C16H9AuO6 [Pc] / ML-r²SCAN+rVV10 / mean electron effective mass 4.7 electron masses
Sr3Ge4P6 [P21/m], P on Ge's site / ML-r²SCAN+rVV10 with HSE06 band edges (remark: further charges may be stable) / transition level above valence band (+1/0) 1.06 eV